Estimated by a model fitted to DFT

* monoclinic HfO<sub>2</sub>, pair made of selenium on the oxygen site and fluorine on the oxygen site: surrogate HSE06 (remark: shallow levels aren't counted) transition level above valence band (+7/+5) 0.54 eV
* diamond cubic Si (space group Fd-3m), pair made of a sulfur substitutional and a palladium substitutional: ML-predicted HSE06 (remark: shallow levels aren't counted) transition level above valence band (+1/0) 0.67 eV
* HfZrO4 (space group Pc), Al on Zr's site next to a vacancy of Zr, an ordered alloy: surrogate HSE06 (remark: shallow levels aren't counted) transition level above valence band (0/-1) 1.21 eV
* alpha-GaN, pair made of tungsten on the gallium site and iron on the gallium site: ML-estimated HSE06 (remark: shallow levels aren't counted) transition level above valence band (+2/+1) 1.84 eV
* cubic diamond (C), pair made of a chlorine substitutional and an aluminum substitutional: surrogate HSE06 (remark: shallow levels aren't counted) transition level above valence band (+2/+1) 1.98 eV
* alpha-quartz GeO<sub>2</sub> (space group P3<sub>1</sub>21), pair made of interstitial vanadium and interstitial nickel: ML-predicted HSE06 (remark: shallow levels aren't counted) transition level above valence band (+2/+1) 2.96 eV
* cubic CeO<sub>2</sub>, pair made of yttrium on the cerium site and tin on the cerium site: ML-estimated HSE06 (remark: shallow levels aren't counted) transition level above valence band (-1/-2) 3.36 eV
* rutile TiO<sub>2</sub>, pair made of nitrogen on the oxygen site and lanthanum on the titanium site: estimated HSE06 (remark: shallow levels aren't counted) transition level above valence band (+4/+3) 1.61 eV
* monoclinic ZrO<sub>2</sub> (space group P2<sub>1</sub>/c), pair made of a zirconium vacancy and strontium on the zirconium site: ML-predicted HSE06 (remark: shallow levels aren't counted) transition level above valence band (0/-2) 1.56 eV
* alpha-Al<sub>2</sub>O<sub>3</sub>, pair made of interstitial lithium and lanthanum on the aluminum site: ML-predicted HSE06 (remark: shallow levels aren't counted) transition level above valence band (+1/-1) 7.39 eV
* 4H-SiC, pair made of nitrogen on the silicon site and arsenic on the silicon site: ML-predicted HSE06 (remark: shallow levels aren't counted) transition level above valence band (+2/+1) 1.39 eV
* bixbyite Sc<sub>2</sub>O<sub>3</sub>, pair made of interstitial vanadium and interstitial lithium: ML-predicted HSE06 (remark: shallow levels aren't counted) transition level above valence band (-1/-2) 5.7 eV
* wurtzite AlN (space group P63mc), As on N's site next to C on N's site: estimated HSE06 (remark: shallow levels aren't counted) transition level above valence band (+3/+2) 0.58 eV
* HfSiO<sub>4</sub> (space group I4<sub>1</sub>/amd), pair made of tellurium on the oxygen site and gallium on the oxygen site: surrogate HSE06 (remark: shallow levels aren't counted) transition level above valence band (+5/+3) 1.67 eV